These calculated values have been blurred a little, so none is exact.

We consider Zn replacing Ge or Si at the interface between Ge and the Si(001) substrate (1.69×10¹⁴ cm⁻²), for which the approximate HSE06 segregation energy from bulk Si is about -0.9 eV.
Approximate PBE0 predicts the binding energy Eb (energy released on pairing) for Y_Al× + V_Al× → (Y_Al-V_Al)× for an Al monovacancy adjacent to an Y substitutional on Al in alpha-aluminum(III) oxide (remark: Y_Al–v_Al can rearrange into a lower defect; v_Al can rearrange into a lower defect) to be about 0.79 eV.
The approximate r²SCAN number for the lowest energy found at a separation of 4.01 Å relative to the nearest-neighbor pair (charge state -2) of a N substitutional on O adjacent to an Al substitutional on Si in zircon (ZrSiO₄) is about -0.64 eV.
Our approximate r²SCAN estimate of the Q (diffusion) for Zn migration by the vacancy mechanism in Al (Fm-3m, fcc, on Al's site, paired with a vacancy of Al) is 1.70 eV.
If approximate HSE06 is used for As on Si's site next to interstitial F in zinc-blende SiGe (F-43m, an ordered alloy) (remark: As_Si–F_i(+2) can rearrange into a lower defect), the resulting metastable (+2/+1) defect level above the top of the valence band is 0.11 eV.
For a system consisting of nickel containing dissolved chromium at 650 kelvin, the approximate r²SCAN grain boundary segregation free energy is -0.10 eV.
The approximate HSE06 functional places the (0/-2) defect level below the bottom of the conduction band for a H interstitial defect adjacent to a Be substitutional on Al in w-aluminium nitride at about 1.48 eV.
For Sn in place of Ge or Si at the interface of Ge on Si(111) (1.95×10¹⁴ per cm²), the partitioning energy (bulk Ge minus bulk Si) expected from approximate HSE06 is about -0.01 eV.
When InAs0.0625P0.9375/In0.875Al0.125As0.125P0.875 on InP(001) is treated with approximate HSE06 + SOC, the VBO (InAs₀.₀₆₂₅P₀.₉₃₇₅ − In₀.₈₇₅Al₀.₁₂₅As₀.₁₂₅P₀.₈₇₅) is -0.04 eV.
In the case of Sb interstitial migration in rutile germanium(IV) oxide (No. 136, 5+ charge state), the migration barrier height along [0 1 0] from approximate r²SCAN is about 2.36 eV.
